Machine-learning estimates, not calculations

monoclinic zirconia (P21/c), Cr interstitial complexed with substitutional Cu on the Zr site
functional: ML-predicted HSE06
binding energy for Fermi level at the host's own trapped hole's level (positive = bound): 0.76 eV

silicon (Si) (Fd-3m), Bi diffusing interstitially, diamond-cubic, q=-1
functional: ML-HSE06
migration barrier: 1.27 eV

theta-alumina, vacancy on the O sublattice complexed with substitutional Ge on the Al site
functional: estimated HSE06
binding energy for Ge_Al^{0} + V_O^{0} → (Ge_Al-V_O)^{0} (positive = bound): 1.91 eV

zinc oxide (ZnO) (P63mc), Y diffusing interstitially, wurtzite, q=+3
functional: estimated HSE06
migration barrier: 1.17 eV